Machine-learning estimates for possibly hypothetical materials (not simulated directly)

| formula | symmetry | theory | interconnect figure of merit ρλ [×10⁻¹⁶ Ω m²] |
|---|---|---|---|
| HfRh6Al2 | C2/m | ML-r2SCAN | 16.2 |
| Sr3Mg2Ga | P4/mmm | ML-r2SCAN | 18.7 |
| WCr5 | F-43m | ML-r2SCAN | 15.5 |
| ScRhInAl4 | P4/mmm | ML-r2SCAN | 17.4 |
| ordered ScPtIn0.5Al1.5 | Cm | ML-r2SCAN | 18.4 |
| TaMnRu2 | Fm-3m | ML-r2SCAN | 12.0 |
| Ga3PdCu | I4mm | ML-r2SCAN | 10.9 |
| Th2InBi2Sb2 | P42/m | ML-r2SCAN+rVV10 | 30.1 |
| Ba6CuSi3Ge2 | Cmcm | ML-r2SCAN+rVV10 | 88 |
| Hf5VFe4 | P4/mmm | ML-r2SCAN | 27.4 |
| YAu | Cmcm | ML-r2SCAN | 15.4 |
| Zn2Sn6Ir3Ru2Rh2 | I4mm | ML-r2SCAN | 29.2 |
| Ta3Nb21AgSn14Mo21 | P4/mmm | ML-r2SCAN | 18.7 |
| Rh2AgIn2 | P4/mbm | ML-r2SCAN | 15.7 |
| Sc3Ni5Te12As3Ru7 | P21/m | ML-r2SCAN | 43.3 |
| Hf4C3O | P63/mmc | ML-r2SCAN | 23.5 |
| NaYSiPd5 | I4/mmm | ML-r2SCAN | 22.6 |
| Ca2NiPt4Sn3 | P-4m2 | ML-r2SCAN | 18.4 |
| AgNi4Cu | F-43m | ML-r2SCAN | 8.6 |
| FeP2 | C2/m | ML-r2SCAN | 53.0 |
| Sn5Ba4Ru4 | I4/m | ML-r2SCAN | 38.2 |
| Ca2AlNi | Pnma | ML-r2SCAN | 24.8 |
| Ti2Zr4Sn3C3 | C2/c | ML-r2SCAN | 17.8 |
| Ba6Na4Mn2Al6Si27 | P-62m | ML-r2SCAN | 60.2 |